Estimates from a network trained on simulations for known or invented materials.

Compound & Space group & Functional & ΔH$_f$ [eV/atom] \\
\hline
Ba3Ta2NbAl6Ag15 & Pm & ML-DFT-PBEsol & -0.1 \\
Ni3Rh4Ir2 & R3 & ML-DFT-r2SCAN & 0.0 \\